Estimates, from a fitted model

# ML-estimated mean atomic volume [Å³/atom]; ML-estimated Debye temperature [K]; ML-estimated highest phonon frequency [cm⁻¹]
Cu0.25Cd0.75Sb2F12 14.32 235 740
C14LiNa12O2S1.98W0.02 16.16 346 1800
GdH2BrO2 13.12 302 2200
YAgOTe 20.1 231 440
RbP3O8 14.21 353 1300
Ca2MgMoO6 11.52 565 800
NbH6SeO2Cl5 16.98 198 2700
Ca3Ga11 20.2 275 240
cubic Rb2FeCuBr6 (space group Fm-3m) 29.3 152 220
KSm(PSe3)2 26.7 174 450
Ti0.91La0.09O2 (space group I41/amd) 11.35 565 840
I3.9F0.1Se5 35.0 117 290
CsScTe2O8 16.09 324 860
SrO13 15.21 239 1500
Sr2Ca3ZnP4 25.2 348 300
Ca2TaN3 15.39 392 850
DyV4O8 10.74 539 720
KCrZrO4 13.35 507 760
Fe5B2.14P0.86 9.62 559 670
KInP2H2O8 12.09 393 2100
MoH3CO6 11.04 313 3200
S3Sn8Fe4H6N8 15.50 260 1700
MgGe2Fe3 14.17 407 340
PGe2BrO7 15.14 343 1200
CsNa2NdCl6 29.4 195 270
Rb3Y0.54Pr1.46B3O9 15.31 332 1300
S0.04Zr0.96 22.9 271 240
MnGa2S3O 19.77 315 560
LiO3Br 13.27 322 820
Gd4Ge2S3O7 (space group I41/amd) 15.49 349 700
tetragonal CoSn2Se5 (space group I4/mcm) 24.3 193 240
Cr4Bi3 20.8 216 250